According to ML-r2SCAN meta-GGA, crystalline RuTa on Al2O3 (remark: a learned potential made the glass) has a work per unit area to separate the interface without relaxation of 3.14 J/m^2.